{"formula": "amorphous Mg59Si30Y11 oxynitride with 20% N", "xc": "ML-DFT-r2SCAN", "remark": "a learned potential made the glass", "formation energy [eV/atom]": -2.6}
{"formula": "Si0.69Al0.26La0.05OxNy glass (N/(N+O) = 0.36)", "xc": "ML-DFT-r2SCAN", "remark": "a learned potential made the glass", "formation energy [eV/atom]": -2.3}
{"formula": "Ge41Te59 glass", "xc": "ML-r2SCAN+D3", "remark": "a learned potential made the glass", "formation energy [eV/atom]": 0.1}
{"formula": "amorphous As18Se63Te19", "xc": "ML-r2SCAN+D3", "remark": "a learned potential made the glass", "formation energy [eV/atom]": 0.0}
{"formula": "As25Ge19Si5Te51 glass", "xc": "ML-r2SCAN+D3", "remark": "a learned potential made the glass", "formation energy [eV/atom]": 0.1}
{"formula": "Y2O3-MgO-TiO2 glass (43.9 mol% Y2O3 and 10.1 mol% TiO2, balance MgO)", "xc": "ML-DFT-r2SCAN", "remark": "a learned potential made the glass", "formation energy [eV/atom]": -3.3}
{"formula": "amorphous Mg59Sr26As15 oxide", "xc": "ML-DFT-r2SCAN", "remark": "a learned potential made the glass", "formation energy [eV/atom]": -2.8}
{"formula": "Ga30S59Si11 glass", "xc": "ML-r2SCAN+D3", "remark": "a learned potential made the glass", "formation energy [eV/atom]": -0.7}
{"formula": "amorphous As50Sb19Se31", "xc": "ML-r2SCAN+D3", "remark": "a learned potential made the glass", "formation energy [eV/atom]": 0.0}
{"formula": "amorphous Sb75Y18Mg7 oxynitride with 36% N", "xc": "ML-DFT-r2SCAN", "remark": "a learned potential made the glass", "formation energy [eV/atom]": -1.5}
{"formula": "Te0.8Se0.2 glass", "xc": "ML-r2SCAN+D3", "remark": "a learned potential made the glass", "formation energy [eV/atom]": 0.1}
{"formula": "As9Se80Si11 glass", "xc": "ML-r2SCAN+D3", "remark": "a learned potential made the glass", "formation energy [eV/atom]": -0.1}
{"formula": "Si0.78Ti0.2La0.02OxNy glass (N/(N+O) = 0.31)", "xc": "ML-DFT-r2SCAN", "remark": "a learned potential made the glass", "formation energy [eV/atom]": -2.3}
{"formula": "Ga21Se79 glass", "xc": "ML-r2SCAN+D3", "remark": "a learned potential made the glass", "formation energy [eV/atom]": -0.2}
{"formula": "amorphous La66Se34 oxynitride with 7% N", "xc": "ML-DFT-r2SCAN", "remark": "a learned potential made the glass", "formation energy [eV/atom]": -2.8}
{"formula": "amorphous Sr53Si35Ta12 oxynitride with 15% N", "xc": "ML-DFT-r2SCAN", "remark": "a learned potential made the glass", "formation energy [eV/atom]": -2.9}